Estimated by a model fitted to DFT

## polar orthorhombic HfO2, La_Hf-Li_i pair
ML-predicted HSE06 results
complex binding energy for total charge -3: 0.35 eV

## HfZrO4 [Pc], nearest-neighbor pair of Ge on the Zr site and Ca in place of one Hf atom, an ordered alloy
ML-predicted HSE06 results
remark: shallow levels aren't counted
-2/-4 thermodynamic level (from VBM): 4.5 eV

## α-quartz SiO2 [P3221], P_O-Y_Si complex
ML-estimated HSE06 results
binding energy (attraction positive) for P_O(+1) + Y_Si(+1) → P_O–Y_Si(+2): 4.88 eV

## corundum (Al2O3), Be_Al substitutional defect in the first coordination shell of the K_Al substitutional defect
surrogate HSE06 results
binding energy with pair and constituents neutral: 1.77 eV

## c-Si, B on Si's site next to O on Si's site
ML-HSE06 results
remark: shallow levels aren't counted
energy of the +1/0 transition above the valence band top: 0.62 eV

## wurtzite GaN [P63mc], first-neighbour pair formed by the N interstitial and the C_N substitutional defect
estimated HSE06 results
reaction energy gain for C_N(-1) + N_i(0) → C_N–N_i(-1): 0.4 eV